Surrogate-model predictions for known or invented materials (not calculations).

Calculations on the (10-2) surface of Co5Sn4 (space group P21/c) with an ML model of the study of adsorption in HSE06 (starting from r2SCAN's structures) yield an adsorption energy E_ads of H at the HSE06 level of -0.74 eV.
Calculations on a (112̄1)-oriented surface of yttrium iridium silicide YIrSi (space group P6̄2m) with ML-RPBE yield an O adsorption energy (RPBE) of -1.61 eV.
Calculations on a (32̄1̄1)-oriented surface of scandium nickel arsenide Sc₂Ni₁₂As₇ (space group P3̄) with ML-BEEF-vdW, on RPBE's structures yield a BEEF-vdW chlorine adsorption energy E_ads of -1.66 eV.
Calculations on the (10-14) surface of ZrTaC2 (space group R-3m) with ML-RPBE yield a RPBE adsorption energy of OH of -0.35 eV.
Calculations on a (210)-oriented surface of zirconium oxide Zr₈O₁₅ (space group Pmm2) with an ML model of the study of adsorption in HSE06+D4 (starting from r2SCAN's structures) yield a ΔE_F* (HSE06+D4) of -2.49 eV.
Calculations on a (110)-oriented surface of manganese iron sulfide MnFe₃S₄ (space group P4̄2m) with ML-RPBE yield a RPBE adsorption energy of OH of 0.24 eV.
Calculations on a (001)-oriented surface of Ta₄Ir₅Ga intermetallic (space group C2/m) with ML-RPBE yield a H adsorption energy (RPBE) of -0.39 eV.
Calculations on the GeNbSe₄(010) surface (space group Cmc2₁) with an ML model of the study of adsorption in HSE06+D4 (starting from r2SCAN+rVV10's structures) yield a ΔE_S* (HSE06+D4) of 0.87 eV.
Calculations on the V₄InGeC₂(112̄0) surface (space group P6̄m2) with ML-DFT (r2SCAN) yield an energy of oxygen adsorption with the regularized-restored SCAN (r²SCAN) functional of -1.92 eV.
Calculations on a (110)-oriented surface of CoRhBe₂ intermetallic (space group Fm3̄m) with an ML model of the study of adsorption in HSE06 (starting from r2SCAN's structures) yield an adsorption energy E_ads of H at the HSE06 level of -0.85 eV.
Calculations on a (310)-oriented surface of yttrium zinc silicide YZnSi (space group I4₁md) with ML-RPBE yield a S adsorption energy (RPBE) of -2.26 eV.
Calculations on the Zr₅Al₆Ni₂Pt₉C₃(100) surface (space group I4mm) with ML-RPBE yield a N adsorption energy (RPBE) of -1.00 eV.